(10-1)-oriented monoclinic K2Tc3S6 surface (space group C2/c), from the bulk band edges
functional: ML-HSE06 hybrid DFT
ionization energy: 4.59 eV

Cr2NiPd8 (space group C2/m)
functional: ML-r2SCAN meta-GGA
formation energy: -0.08 eV per atom